Machine-learning estimates, not calculations

Calculations on the Sb(01-15) (R-3m)/Nb2O5(001) (C2/c) interface with ML-r2SCAN+rVV10 (remark: this method failed a lab check: work of separation) yield an interface separation energy of 0.3 J m-2.